Ga2Si2O7 [C2/m], Si on Ga's site, in the growth that favours it most by ML-r2SCAN with HSE06 band edges (remark: further charges may be stable) → defect formation energy E^f for a mid-gap Fermi level 0.45 eV
MgSe/AlSb heterostructure, strained to GaSb (001) by ML-HSE06 + SOC (remark: this method failed a lab check) → ΔEv (first layer relative to the second layer) -2.11 eV
ZnGeAs2 [I-42d, No. 122], substitutional aluminum impurity at the germanium site (AlGe) by ML-hybrid DFT (HSE06) (remark: further charges may be stable) → (0/-) defect level above the top of the valence band 0.02 eV
Ca3Mg5F16(11-1) slab [C2/c, No. 15] by ML-r2SCAN+rVV10 → ionisation energy 8.48 eV
ZrC(100)/monolayer Bi2Te3 contact by ML-r2SCAN+rVV10 with HSE06 band edges (remark: this method failed a lab check) → Schottky barrier height for electrons -0.75 eV
MgV2O6·4H2O [C2/c, No. 15] by ML-r2SCAN+U → formation energy from the elements -1.72 eV per atom
Gd2ZnSnO6 [R-3, No. 148] by ML-hybrid DFT (HSE06) → ε∞ 4.10
Zr-terminated CaZrO3(010) (orthorhombic perovskite type)–Sb(0001) interface by ML-r2SCAN+rVV10 (remark: this method failed a lab check) → work of separation (WoS) 0.43 J m-2
Ba3Ag4Ga4 [Immm, No. 71] by ML-DFT (r2SCAN) → free-carrier plasma frequency 3.49 eV
InAs0.9375Sb0.0625/Hg0.5Cd0.5Se0.625Te0.375 heterostructure, strained to GaSb (110) by ML-HSE06 + SOC (remark: this method failed a lab check) → ΔEv (first layer relative to the second layer) 0.05 eV
Co2TiSn [P2_1/m, No. 11] by ML-DFT (r2SCAN) → rigidity modulus 74 GPa
Cd2OS [I-42d] by ML-r2SCAN+rVV10 → isotropic average of the lattice thermal conductivity tensor at 300 K without isotopic disorder (phonon Boltzmann equation, r2SCAN meta-GGA) 5.2 W m⁻¹ K⁻¹
pyrochlore Cd2Ta2O7, selenium interstitial defect (Se(i)) by an ML model of the study of a defect (r2SCAN, against HSE06's band edges) (remark: further charges may be stable) → defect formation energy (DFE) with EF at the center of the band gap, under defect-favoring growth conditions 2.45 eV
CrN(100)/WC(10-10) interface by ML-r2SCAN+rVV10 (remark: this method failed a lab check) → work of interfacial separation 3.27 J m-2
ScNb4S8(0001) slab [P6_3/mmc, No. 194] by ML-DFT (r2SCAN) → r2SCAN-calculated fluorine adsorption energy ΔE_F -2.30 eV
CsAl2AgHg4S8 [Pmc21] by ML-DFT (r2SCAN) → ε∞ 5.94
amorphous SiO2/HfO2 with an oxide layer of 50% Dy and 50% Tm by ML-DFT (r2SCAN) (remark: a learned potential made the glass; this method failed a lab check; the HfO2 is largely crystalline) → ΔVT -0.316 V
SrCo2GeC [I4/mmm, No. 139] by ML-DFT (PBEsol) → rigidity modulus 68 GPa
melt-quenched amorphous tin indium silicon zinc oxide (Sn0.42In0.29Si0.15Zn0.14O1.715) by ML-r2SCAN+rVV10 (remark: a learned potential made the glass) → formation energy E_f -1.93 eV per atom
ZnSiN2 [P3m1, No. 156], substitutional iridium impurity at the zinc site (IrZn) by ML-hybrid DFT (HSE06) (remark: further charges may be stable) → (0/-) defect level above the top of the valence band 2.40 eV
melt-quenched amorphous Se-As-Sb (14 at.% As and 11 at.% Sb, balance Se) by ML-r2SCAN+D3 (remark: a learned potential made the glass) → predicted E_gap (excl. tail states) 1.34 eV
TaSe2/monolayer PtSe2 contact by ML-r2SCAN+rVV10 with HSE06 band edges (remark: this method failed a lab check) → Schottky barrier height for electrons 1.29 eV
amorphous Zr55W31Ni14 by ML-DFT (r2SCAN) (remark: a learned potential made the glass; the modulus is about 15% above a fully relaxed glass's) → Young's modulus 92 GPa
melt-quenched amorphous strontium hafnium oxide (Sr0.65Hf0.35O1.35) by ML-r2SCAN+rVV10 (remark: a learned potential made the glass) → Young's modulus 71 GPa